Surrogate-model predictions

estimated HSE06 gives Sn replacing a Ge atom next to interstitial Ni in α-quartz GeO2 (P3121) (remark: shallow levels aren't counted) a E(+2/+1) − E_VBM of 2.09 eV.

estimated HSE06 predicts that Fe on Zr's site next to Sr on Hf's site in HfZrO4 (Pc) (an ordered alloy) (remark: shallow levels aren't counted) has an energy of the -4/-5 transition above the valence band top of 5.52 eV.

ML-HSE06 predicts that C on Si's site next to W on Hf's site in hafnon (HfSiO4) has an energy gain upon C_Si(-2) + W_Hf(-1) → C_Si–W_Hf(-3) of 0.5 eV.

estimated HSE06 predicts that I on O's site next to P on Hf's site in polar orthorhombic HfO2 (Pca21) (remark: shallow levels aren't counted) has a charge transition level (-2/-4) below the conduction band minimum of 0.65 eV.